Estimates, from a fitted model

Columns: ML-estimated energy gap [eV]; ML-estimated melting point [K]; ML-estimated modulus of elasticity [GPa]; ML-estimated thermal conductivity k [W m⁻¹ K⁻¹]
Pr<sub>11</sub>O<sub>19</sub>, 3.50 2440 140 3.9
LiEuBr<sub>3</sub>, 3.21 853 30.7 0.8
Ag<sub>2</sub>Be<sub>0.3</sub>Ba<sub>0.7</sub>SiTe<sub>4</sub>, 1.38 1085 36.5 0.46
LaMg<sub>2</sub>H<sub>7</sub>, 3.05 1073 101 3.6
sodium scandium neodymium telluride (NaSc0.95Nd0.05Te2), 1.42 1454 52 1.6
YNa<sub>3</sub>H<sub>8</sub>O<sub>7</sub>, 5.71 697 43.4 1.9
BaHgSnSe<sub>4</sub>, 2.21 1106 37.8 0.52
Mg<sub>0.3</sub>Mn<sub>0.7</sub>GeN<sub>2</sub>, 2.70 1684 195 8